# Output of a DFT surrogate for possibly hypothetical materials

compound & space group & method & formation energy per atom [eV/atom] \\
\hline
Mo3Ru4Zn & R-3m & ML-r2SCAN meta-GGA & 0.0 \\